Cu13Nb3Mg2O20 has an ML-estimated electron work function of 5.64 eV. Meanwhile, the ML-estimated volume per atom of ZnCaSbF is 20.9 Å³.